Surrogate-model predictions

Compound & Theory & Ideal work of separation (W$_{sep}$) [J/m2] \\
\hline
Pnma NiGe(001) on P63/mmc Re(0001) & ML-predicted r²SCAN+rVV10 & 3.4 \\